At the ML-r2SCAN with HSE06's shift level, melt-quenched amorphous Si$_{0.73}$Al$_{0.27}$O$_{1.7}$N$_{0.11}$ (remark: a learned potential made the glass; this method failed a lab check) shows an estimated Tauc gap of 6.41 eV.
According to ML-r2SCAN+rVV10 with HSE06 band edges, I4$_{1}$/a strontium molybdate (001) covered by Fm-3m calcium oxide (100) has a valence offset (film less substrate) of 2.02 eV.